formula & space group & system & method & remark & result \\
\hline
Ni5GaTe8 & F-43m & - & ML-r²SCAN & - & Drude plasma energy ħΩ_p 2.9 eV \\
FeCo$_{3}$NiMo$_{3}$Pd$_{12}$ & Cm & - & ML-r²SCAN & - & E$_{f}$ 0.0 eV per atom \\
BaC$_{6}$ (barium carbide) & P6$_{3}$/mmc & (10$\bar{1}$2) face & ML-r²SCAN+rVV10 & - & workfunction 2.7 eV \\
CoSc$_{6}$Se$_{5}$ (cobalt scandium selenide) & C2/m & neutral Sc vacancy defect (Vac$_{\mathrm{Sc}}$), Sc-rich growth conditions & ML-r²SCAN+rVV10 & - & E$_{form}$ 2.4 eV \\
HfSiO$_{4}$(101) contacted by LiPb(10$\bar{1}$1) & - & - & ML-r²SCAN+rVV10 with HSE06 band edges & this method failed a lab check & electron Schottky barrier 2.3 eV \\
LiZn$_{2}$InSe$_{4}$ (lithium zinc indium selenide) & I$\bar{4}$2m & Li–Zn antisite pair, charge: 0 & ML-r²SCAN+rVV10 & - & site-exchange energy for two neighboring atoms 0.3 eV \\
a-SiCaON (32.6 at.% Si, 4 at.% Ca, 51.3 at.% O and 12 at.% N) & - & - & ML-r²SCAN & a learned potential made the glass & ε$_{s}$ 5.7 \\
amorphous aluminum silicon boron oxide (Si/(Al+Si+B) = 0.38, B/(Al+Si+B) = 0.13) & - & - & ML-r²SCAN+rVV10 & a learned potential made the glass & dens. 2.5 g/cm3 \\
Rb$_{6}$Ba$_{5}$Sr$_{2}$InSe$_{6}$ & P6$_{3}$/m & - & ML-HSE06 & - & predicted bandgap 0.0 eV \\
MgIn4I6 & P4/mnc & - & ML-r²SCAN and r²SCAN+rVV10 & - & total (electronic + ionic) dielectric constant 46 \\
Cd$_{2}$Zn$_{2}$Te$_{3}$Se & C2 & - & ML-HSE06 & - & optical dielectric constant 7.0 \\
La-Cu-Al compound La$_{6}$CuAl & I4/mmm & - & ML-r²SCAN & - & room-temperature resistivity 124 μΩ·cm \\